ML-r2SCAN+rVV10 gives P63/mmc La(0001) on P63mc ZnS(0001)A [4H polytype] (remark: this method failed a lab check) a work of separation per unit area of 2.3 J/m^2.